HfNb3Nd4 [P4/mmm] was studied in ML-r2SCAN, where its ΔEf equals 0.19 eV/atom.
Within ML-r2SCAN, CsAg3S2 [Fd-3m] is found to have a ΔEf of -0.49 eV/atom.